Estimates, from a fitted model

For each compound: ML-estimated elastic modulus E [GPa]; ML-estimated Debye characteristic temperature [kelvin]; ML-estimated bulk modulus K [gigapascals]
N<sub>2</sub>Se<sub>3</sub> is 23.5 166 15.3
Gd2Mg2S2O11 is 113 445 93
C2/m C<sub>2</sub>O<sub>7</sub>Tm<sub>2</sub> is 135 427 121
copper cadmium gallium selenide CuCdGaSe<sub>3</sub> is 62 224 61
TaFe<sub>1.7</sub>V<sub>0.3</sub> intermetallic is 267 379 233
V<sub>5</sub>Sn intermetallic is 185 415 159
CrScWC3 is 385 631 260
Fm-3m Ti<sub>0.44</sub>Ta<sub>0.192</sub>Nb<sub>0.288</sub>V<sub>0.08</sub>C is 501 748 276
Ba<sub>0.92</sub>Ni<sub>4</sub>Sb<sub>10.1</sub>Sn<sub>1.9</sub> is 107 253 77
STe<sub>2</sub> is 36.2 161 18.9
GaNi3N is 184 352 186
CoB2 is 343 801 255
Pt<sub>3.1</sub>Rh<sub>0.9</sub> intermetallic is 210 267 263
Ba<sub>0.92</sub>Ni<sub>4</sub>Sb<sub>6.33</sub>Sn<sub>5.67</sub> is 115 269 86
TiC<sub>0.245</sub>N<sub>0.735</sub> is 470 925 288
Cr3Nb2C3Au2 is 240 390 214